Neural-network predictions for materials that may not exist (not first-principles results)

Calculations on monoclinic Al2Mg3Sc3 (Pm) with ML-r²SCAN yield a G-modulus of 34.4 GPa.

Calculations on orthorhombic IrCaS3 (Cmcm) with ML-r²SCAN yield a G-modulus of 47.4 GPa.

Calculations on monoclinic TaO10N3 (P21/c) with ML-r²SCAN+rVV10 yield a G-modulus of 9.1 GPa.

With ML-r²SCAN+rVV10, we obtain for tetragonal PtLa3Sb2 (I-4m2) a G-modulus of 27.0 GPa.

With ML-r²SCAN+rVV10, we obtain for HfTi2Ni4Sb4 (I-42m) a G-modulus of 71 GPa.

Calculations on Ta2MnMg (P4/mmm) with ML-r²SCAN yield a G-modulus of 71 GPa.

With ML-r²SCAN, we obtain for tetragonal Co4DyB4 (P42/nmc) a G-modulus of 122 GPa.

Calculations on hexagonal Dy2O3 (P63/m) with ML-r²SCAN yield a G-modulus of 54 GPa.